Estimated by a model fitted to DFT

{"compound": "Cu3Au(111) on NbB(010) (CrB structure)", "method": "surrogate r²SCAN+rVV10", "remark": "this method has passed no lab check, and failed one on pairs that react", "work of separation [J/m²]": 3.55}